Estimated by a model fitted to DFT

cubic TiN(100) with an AlB2-type YbSi₂(10-11) overlayer
functional: ML-predicted r²SCAN+rVV10
W_sep: 1.2 J m-2